Neural-network predictions for materials that may not exist (not simulated directly):

formula	functional	remark	W_sep [J/m²]
film of Pt(111) on NaTaO₃(010)	ML-r²SCAN+rVV10	this method failed a lab check	0.71
Cu(001) on Ti-ended Ti3SiC2(0001) (312 MAX structure)	ML-r²SCAN+rVV10	this method failed a lab check	4.23
film of Fe(110) on Hf-terminated HfB₂(0001)	ML-r²SCAN+rVV10	this method failed a lab check	4.84
CuAu(101) on Ni2B(112) (CuAl2 structure)	ML-r²SCAN+rVV10	this method failed a lab check	3.12
Cd(0001) on TiC(110) (rock salt structure)	ML-r²SCAN+rVV10	this method failed a lab check	2.23
Ru(0001) on Nb-ended Nb2AlC(0001) (211 MAX structure)	ML-r²SCAN+rVV10	this method failed a lab check	5.89
Sc(0001) on Nb2O5(111) (B-type pentoxide structure)	ML-r²SCAN+rVV10	this method failed a lab check	3.92
film of V(110) on CoSi(110)	ML-r²SCAN+rVV10	this method failed a lab check	4.51